A fitted model's guesses for real and hypothetical materials (not simulated directly).

## AlRe2Si2 [I4/mmm]
ML-r2SCAN results
plasma frequency: 4.99 eV

## Sr3In2SiRh [Amm2]
ML-r2SCAN results
plasma frequency: 2.92 eV

## FeBaNb14 [P4/mmm]
ML-r2SCAN results
plasma frequency: 4.47 eV

## TaScSi2As2 [P4mm]
ML-r2SCAN results
plasma frequency: 4.36 eV

## V2Te8Pd3Ru [C2/m]
ML-r2SCAN results
plasma frequency: 2.11 eV

## La6Nb5Hf5 [Amm2]
ML-r2SCAN results
plasma frequency: 2.34 eV

## RhCaBN [P4/nmm]
ML-r2SCAN results
plasma frequency: 4.60 eV

## Gd2Th2Co3Si6 [R-3]
ML-r2SCAN results
plasma frequency: 1.97 eV

## Cu4CeSi3 [P4/mmm]
ML-r2SCAN results
plasma frequency: 4.36 eV

## Ca2NiAl3Ga4 [P-4m2]
ML-r2SCAN results
plasma frequency: 4.74 eV

## W31Ni2Tc6Ti [Fm-3m]
ML-r2SCAN results
plasma frequency: 4.33 eV

## Cr3Ti2V4 [P-3m1]
ML-r2SCAN results
plasma frequency: 3.16 eV

## MgPd8Mn2 [C2/m]
ML-r2SCAN results
plasma frequency: 3.14 eV

## Ga7Mn4Se9 [F-43m]
ML-r2SCAN results
plasma frequency: 1.25 eV

## ScZr3P4 [P2/c]
ML-r2SCAN results
plasma frequency: 4.74 eV

## RuW2Ta3 [P4/mmm]
ML-r2SCAN results
plasma frequency: 5.32 eV

## Cu10HfCa [Pmmm]
ML-r2SCAN results
plasma frequency: 4.97 eV

## Fe3SiSb3As2 [Imm2]
ML-r2SCAN results
plasma frequency: 1.65 eV

## Al7Zn5 [P-3m1]
ML-r2SCAN, from the Fermi surface results
average plasma frequency: 9.30 eV

## Pt2Y3Si3 [Cmcm]
ML-r2SCAN results
plasma frequency: 2.76 eV

## BiGa2Mg8 [P-6m2]
ML-r2SCAN results
plasma frequency: 4.78 eV

## Cu3Be4La2Se9 [Immm]
ML-r2SCAN results
plasma frequency: 1.72 eV

## Pa2S3 [Pnma]
ML-r2SCAN results
plasma frequency: 0.97 eV

## V12Ge3P [Pmmm]
ML-r2SCAN results
plasma frequency: 2.79 eV

## ThOs2Sn [Fm-3m]
ML-r2SCAN results
plasma frequency: 3.73 eV

## SnNi3AlTa [R-3]
ML-r2SCAN results
plasma frequency: 1.93 eV

## Ta7Sb2Se [Pmm2]
ML-r2SCAN results
plasma frequency: 3.00 eV

## Pd8LaCaH2 [P6/mmm]
ML-r2SCAN results
plasma frequency: 3.60 eV

## Ir2FeSc3 [P4/mmm]
ML-r2SCAN results
plasma frequency: 3.70 eV

## Y4Al8ZnSnPt2 [Amm2]
ML-r2SCAN results
plasma frequency: 3.17 eV

## RhRuLaSc [F-43m]
ML-r2SCAN results
plasma frequency: 5.42 eV

## Li3NTe4 [P42/mmc]
ML-r2SCAN+rVV10 results
plasma frequency: 4.97 eV